| compound | theory | remark | mean cationic coordination number ⟨CN⟩ |
|---|---|---|---|
| amorphous Mg54Sb46 oxynitride with 42% N | ML-r2SCAN+rVV10 | a learned potential made the glass | 4.61 |
| amorphous Hf42Co29Sr29 oxynitride with 70% N | ML-r2SCAN+rVV10 | a learned potential made the glass | 5.21 |
| amorphous Ga60In25Sn15 oxide | ML-r2SCAN+rVV10 | a learned potential made the glass | 5.08 |
| a-La<sub>0.74</sub>Al<sub>0.26</sub>O<sub>1.5</sub> | ML-r2SCAN+rVV10 | a learned potential made the glass | 5.98 |
| a-Hf<sub>0.51</sub>Ti<sub>0.47</sub>Ta<sub>0.02</sub>O<sub>2.01</sub> | ML-r2SCAN+rVV10 | a learned potential made the glass | 6.09 |
| amorphous La52Te48 oxide | ML-r2SCAN+rVV10 | a learned potential made the glass | 5.54 |
| amorphous Hf68Al28Zr4 oxide | ML-r2SCAN+rVV10 | a learned potential made the glass | 5.96 |
| amorphous Si54Al41Ca5 oxynitride with 50% N | ML-r2SCAN+rVV10 | a learned potential made the glass | 4.23 |
| a-SiCaO<sub>x</sub>N<sub>y</sub> (Si:Ca = 75:25, O:N = 40:60) | ML-r2SCAN+rVV10 | a learned potential made the glass | 4.53 |
| amorphous Si56La29Zn15 oxynitride with 18% N | ML-r2SCAN+rVV10 | a learned potential made the glass | 4.94 |
| a-Al<sub>0.42</sub>Hf<sub>0.36</sub>Si<sub>0.22</sub>O<sub>1.79</sub> | ML-r2SCAN+rVV10 | a learned potential made the glass | 5.05 |
| a-Sn<sub>0.71</sub>Al<sub>0.18</sub>In<sub>0.11</sub>O<sub>1.855</sub> | ML-r2SCAN+rVV10 | a learned potential made the glass | 5.70 |
| a-SiLaO<sub>x</sub>N<sub>y</sub> (Si:La = 84:16, O:N = 78:22) | ML-r2SCAN+rVV10 | a learned potential made the glass | 4.42 |
| a-Ga<sub>0.49</sub>Zn<sub>0.3</sub>Sn<sub>0.21</sub>O<sub>1.455</sub> | ML-r2SCAN+rVV10 | a learned potential made the glass | 4.78 |
| a-In<sub>0.43</sub>W<sub>0.26</sub>Sn<sub>0.18</sub>Zn<sub>0.13</sub>O<sub>1.915</sub> | ML-r2SCAN+rVV10 | a learned potential made the glass | 5.46 |
| a-Sn<sub>0.76</sub>In<sub>0.19</sub>Zr<sub>0.05</sub>O<sub>1.905</sub> | ML-r2SCAN+rVV10 | a learned potential made the glass | 5.90 |